About these data: all values are estimated by a machine-learned model of the named method and are neither calculated nor measured. Some random noise has been added.

This section concerns interstitial S at the Yb/SiGe(110) interface (remark: an idealized interface), whose dopant segregation energy (positive if the dopant prefers the semiconductor interior to every interface site) in surrogate r2SCAN is -5.4 eV.
The surrogate r2SCAN functional places the segregation energy per atom (most stable interface position minus a position inside the semiconductor) for an interface between Ta (bcc) and Si(110) containing one Cl atom in an interstitial position (remark: an idealized interface) at about -3.9 eV.
Next is a single Nb interstitial directly beside the Mo_i defect in MoS2 (P63/mmc), where surrogate HSE06 puts the pairing energy (isolated neutral defects minus neutral pair, positive if bound) at 1.44 eV.
Result for Ni at a site normally held by Si adjacent to the N vacancy in Si2N2O, surrogate HSE06 level, pair binding energy (neutral charge states, negative if unbound): about 4.5 eV.
